Properties predicted by machine learning for real and hypothetical materials

ML-r2SCAN gives RhTi₈Zn₃ (space group P4/mmm) a rms Fermi velocity of 2.94 ×10⁵ m/s. ML-r2SCAN gives Sn9IrPt3Rh6 (space group Cmce) an elastic constant (C66) of 59.1 GPa. ML-r2SCAN shifted to the HSE06 gap gives Cs₂F₆KLa (space group P2₁/c) an efficiency of an ideal solar cell 0.5 μm thick by direct absorption of 0.1 %. ML-r2SCAN+rVV10 gives C₃H₅N₂O₄PZn (space group P2₁/c) a distance to the next valence band of 0.001 eV.